Rough figures, taken from calculations and perturbed at random

At the approximate HSE06 level, C on the O sublattice next to Ta substituting for Hf in monoclinic HfO2 in P21/c shows a binding energy (attraction positive) for C_O(+3) + Ta_Hf(+1) → C_O–Ta_Hf(+4) of -0.07 eV. At the approximate HSE06 level, a single F atom replacing N next to Li substituting for Ga in wurtzite GaN in P63mc shows a complex binding energy for total charge +1 of 2.27 eV. According to approximate HSE06, the Te_P-Zn_Ga pair in zinc-blende GaP has a binding energy with the Fermi level at the valence band's top of 0.5 eV. According to approximate HSE06, a complex of F on the O sublattice and F occupying one O site at nearest-neighbour separation in zircon, ZrSiO4 (remark: F_O–F_O(0) has rearranged away from the named sites; the host may rearrange around F_O–F_O(0); the host may rearrange around F_O(-1)) has a charge-conserving binding energy for F_O(-1) + F_O(+1) → F_O–F_O(0) of 1.03 eV. According to approximate HSE06, the O_N substitutional defect next to O occupying one N site in bulk hexagonal BN has a complex binding energy, O_N(0) + O_N(+1) → O_N–O_N(+1) of 0.45 eV. At the approximate HSE06 level, an interstitial F atom paired with a single Ga atom replacing Si at nearest-neighbour distance in diamond cubic Si shows a binding energy (positive if they attract) (between neutral defects) of 2.03 eV. At the approximate HSE06 level, a complex of S substituting for O and one Zr atom in place of a host Si atom at nearest-neighbour separation in alpha-quartz SiO2 in P3221 (remark: some electrons of S_O–Zr_Si(-2) may be the host's own) shows a stabilization energy of the pair in S_O(0) + Zr_Si(-1) + e⁻ → S_O–Zr_Si(-2) of 1.4 eV. At the approximate HSE06 level, the 1NN complex of substitutional Al on the Ti site with the N_O substitutional defect in anatase TiO2 (remark: Al_Ti–N_O(+6) may not be converged; the host may rearrange around N_O(+7); N_O(+7) may not be converged) shows a defect-pair binding energy for Al_Ti(-1) + N_O(+7) → Al_Ti–N_O(+6) of 1.31 eV. According to approximate HSE06, Al replacing a Zn atom next to a Li_Zn substitution in InGaZnO4 in P2/m (an ordered alloy) has a binding energy with pair and constituents neutral of 2.16 eV. According to approximate HSE06, Hf on Al's site next to a vacancy of O in sapphire (Al2O3) has a binding energy for Hf_Al(-1) + v_O(-1) → Hf_Al–v_O(-2) of 3.81 eV. At the approximate HSE06 level, Sc on Si's site next to interstitial O in 4H-SiC in P63mc shows a binding energy of the complex formed via Sc_Si(0) + O_i(+1) → Sc_Si–O_i(+1) of 1.26 eV. According to approximate HSE06, an indium vacancy beside tin at an indium site in In0.5Ga0.5As, with In and Ga in alternate (001) planes (the real alloy is mostly random) (remark: Sn_In–v_In can rearrange into a lower defect; v_In can rearrange into a lower defect) has a binding energy (positive if they attract) (Sn_In(+1) + v_In(-2) + e⁻ → Sn_In–v_In(-2)) of 0.87 eV. At the approximate HSE06 level, Ca at a site normally held by Zr paired with H at an interstitial site at nearest-neighbour distance in monoclinic ZrO2 (remark: the host may rearrange around Ca_Zr–H_i(+1); the host may rearrange around Ca_Zr(0)) shows a reaction energy gain for Ca_Zr(0) + H_i(+1) → Ca_Zr–H_i(+1) of 0.15 eV. According to approximate HSE06, the nearest-neighbour pair of the Si_In substitutional defect and a single Al atom replacing In in bixbyite In2O3 (remark: the host may rearrange around Al_In–Si_In(+3)) has a binding energy associated with Al_In(+1) + Si_In(+1) + h⁺ → Al_In–Si_In(+3) of 0.76 eV. According to approximate HSE06, the Mg_Hf substitutional defect adjacent to Sc occupying one Hf site in HfZrO4 in Pc (an ordered alloy) (remark: the host may rearrange around Mg_Hf–Sc_Hf(+2); the host may rearrange around Mg_Hf(+1); a lower state of Mg_Hf(+1) may be missing; the host may rearrange around Sc_Hf(+1)) has a binding energy evaluated at the host's own trapped hole's level of 1.01 eV. At the approximate HSE06 level, the 1NN complex of Be at a site normally held by Al with Ga occupying one Al site in wurtzite AlN shows a binding energy in the neutral charge state of 0.35 eV. According to approximate HSE06, a nearest-neighbor pair of a vacancy on the F site and a vacancy on the Ca site in α-CaF2 (remark: the host may rearrange around v_Ca(0)) has a binding energy of the neutral pair of 6.97 eV. According to approximate HSE06, Se on the P sublattice and substitutional Zn on the In site side by side in zinc-blende InP in F-43m has a binding energy (positive if they attract) (between neutral defects) of 1.74 eV. According to approximate HSE06, Si on the Ga site paired with a Si atom occupying a Ga site in zinc-blende GaAs in F-43m has a binding energy (positive if they attract) (between neutral defects) of -0.26 eV. At the approximate HSE06 level, the nearest-neighbour pair of a single Mg atom replacing Ga and a vacancy on the O sublattice in β-Ga2O3 shows an energy gain upon Mg_Ga(-1) + v_O(+2) → Mg_Ga–v_O(+1) of 0.61 eV. At the approximate HSE06 level, substitutional Ge on the Y sublattice paired with Ge on the Y site in cubic Y2O3 in Ia-3 shows a fixed-charge binding energy for Ge_Y(-1) + Ge_Y(+1) → Ge_Y–Ge_Y(0) of 0.69 eV. According to approximate HSE06, a single Mg atom replacing Si with the C-on-Si substitution as its nearest neighbour in β-Si3N4 has an energy lowering upon pairing, C_Si(0) + Mg_Si(-1) → C_Si–Mg_Si(-1) of 1.3 eV. According to approximate HSE06, the Mg_Zn-Si_Zn pair in wurtzite ZnO has a binding energy of the neutral pair of 0.44 eV. According to approximate HSE06, a hafnium vacancy beside silicon at a hafnium site in hafnon, HfSiO4 (remark: the host may rearrange around Si_Hf–v_Hf(+1); the host may rearrange around v_Hf(+1)) has a binding energy (positive if they attract) (Si_Hf(0) + v_Hf(+1) → Si_Hf–v_Hf(+1)) of 2.02 eV.